Rough figures, taken from calculations and perturbed at random.

The approximate HSE06 hybrid DFT result for the three-dimensional migration energy of Ni_{i} diffusion in cuprite red copper oxide (q=0) (remark: At the highest saddle the closed shell isn't the lowest electronic state) is 0.65 eV.
The approximate HSE06 hybrid DFT number for the three-dimensional migration energy of Mn_{i} diffusion in 3C-carborundum (q=+2, unpaired electrons: 5) is about 3.2 eV.
For the three-dimensional migration energy of Ru_{i} diffusion in zinc-blende ZnS (q=+2) (remark: If the spin changes on the way, to 2 unpaired electrons, the barrier in r2SCAN in the smaller cell could be as low as 1.80 eV; If the spin changes on the way, to 4 unpaired electrons, the barrier in r2SCAN could be as low as 1.71 eV; If the spin changes on the way, to 4 unpaired electrons, the barrier in HSE06 could be as low as 1.87 eV), approximate r2SCAN meta-GGA yields about 2.24 eV.
Approximate HSE06 hybrid DFT puts the ΔEm ([0 0 1] direction) for Cu migration by the interstitial mechanism in SnO2 (P42/mnm, rutile, charge +2, unpaired electrons: 1) at 0.33 eV.
Method: approximate HSE06 hybrid DFT; property: three-dimensional migration energy; structure: Cl migration by the interstitial mechanism in MgO (Fm-3m, rock-salt, charge +1); value: about 2.36 eV.
The predicted three-dimensional migration energy for Ti migration by the interstitial mechanism in Y3Al5O12 (Ia-3d, garnet, charge +4) (remark: In r2SCAN a form with the displaced host atom further from the guest, or the host further rearranged, lies up to 0.2 eV below the lowest compact form), using approximate HSE06 hybrid DFT, is about 2.05 eV.
Turning to Mg_{i} diffusion in bulk 2H-tungsten(IV) sulfide (q=+2), the approximate HSE06 hybrid DFT 2D migration barrier in the (0 0 1) plane amounts to about 0.8 eV.
The table lists the approximate HSE06 hybrid DFT three-dimensional migration energy for B_{i} diffusion in zinc-blende gallium monoarsenide (q=+1) as about 0.96 eV.
Q: What is the approximate HSE06 hybrid DFT three-dimensional migration energy for V_{Ca}-mediated Mg_{Ca} diffusion in fluorite-type calcium difluoride (q=-2)? A: 1.27 eV.
In the case of Br_{i} diffusion in fluorite-type calcium difluoride (q=-1), the 2D migration barrier in the (1 1 1) plane from approximate r2SCAN meta-GGA is about 0.10 eV.
Next is V_{O}-mediated C_{O} diffusion in bixbyite diindium trioxide (q=0) (remark: r2SCAN's barrier changed by -0.36 eV from the smaller supercell to the larger, so it may not be converged in the cell's size), where approximate HSE06 hybrid DFT puts the migration barrier at least along [1 1 1] at 2.6 eV.
Within the approximate HSE06 hybrid DFT approximation, the ΔEm ([0 0 1] direction) for In_{i} diffusion in polar orthorhombic hafnium(IV) oxide (q=+3) (remark: r2SCAN's barrier changed by +0.53 eV from the smaller supercell to the larger, so it may not be converged in the cell's size) takes the value 2.45 eV.
For V_{Ge}-mediated Sb_{Ge} diffusion in diamond-cubic germanium (q=-2, unpaired electrons: 1) (remark: At the lowest form or the saddle a carrier is only weakly bound, and spreads over much of the supercell; The program warned of excitonic_instability at the lowest form or on the highest hop, so an electronic state may not be the lowest), we find the approximate r2SCAN meta-GGA three-dimensional migration energy to be about 0.58 eV.
